Values estimated by a neural network:

Formula, Symmetry, Theory, Work function [eV]
Cr₂MnSb₂As₂(021) surface, "Cm, no. 8", ML-r2SCAN, 4.7
Sn₂CdSb₂(0001) surface, "R-3m, no. 166", ML-r2SCAN+rVV10, 4.4